# Properties predicted by machine learning for real and hypothetical materials

At the ML-r2SCAN meta-GGA level, Ca2HfS4 (Pbam) shows a magnetic moment of 0.000 Bohr magnetons per atom.
According to ML-r2SCAN meta-GGA, GaInN4Zn3 (Pbca) has a magnetic moment of 0.000 Bohr magnetons per atom.